Estimates, from a fitted model

# ML-estimated band gap E_g [eV]; ML-estimated formation enthalpy [eV/atom]
AgInBaSe3, 1.90 -1.14
MgHg3Se4, 0.67 -0.51
SiTl4O4, 2.47 -1.49
HfY2Se5, 0.91 -1.88
Si0.78Hf0.22O2, 7.26 -3.28
Ga8Ge2La2Se21Sr2, 2.19 -1.10
SnHgNa2S4, 2.37 -0.79
BaHo2Sr0.1Zn0.9O5, 4.70 -3.31
Cs1.96Na0.04MgSi3Se8, 2.89 -1.02
RhYSe3, 0.70 -1.24
CeIn2.25Ga0.75S6, 1.76 -1.22
Ti2Al5O12, 3.95 -3.35
Nd2Zr1.94Ti0.06O7, 4.55 -3.81
SnNa4As2, 0.95 -0.49
Bi6SnO10, 2.89 -1.34
Eu3Tl0.01Ag1.99Ge2Se8, 2.01 -1.12